Surrogate-model predictions

formula, space group, case, theory, defect formation energy [eV]
MnCo10Al9, I4/m, "neutral Mn vacancy (V_Mn), in the manganese-rich limit", ML-r²SCAN, 1.67
Ba4HfZr2TaO12, P4/mmm, "neutral O vacancy, O-rich", ML-r²SCAN, 6.92
InCuB2O5, Cmcm, "neutral O vacancy (V_O), in the oxygen-rich limit", ML-r²SCAN, 4.75
Ir3Cu3O, Fd-3m, "neutral Ir vacancy, Ir-rich", ML-r²SCAN, 0.36
Cs3CdTe3, P-1, "neutral Te vacancy (V_Te), in the tellurium-rich limit", ML-r2SCAN+rVV10, 1.10
MnNi6Rh2, C2/m, "neutral Rh vacancy (V_Rh), in the rhodium-rich limit", ML-r²SCAN, 1.68
Li2GeTe2S, Imm2, "neutral Li vacancy (V_Li), in the lithium-rich limit", ML-r²SCAN, 2.82
Ta9O21(SbO4), I-4, "neutral O vacancy, O-rich", ML-r²SCAN, 2.71